Within ML-hybrid DFT (HSE06), F6 Rb1 Ru1 (space group R-3m) is found to have a high-frequency dielectric constant of 2.3.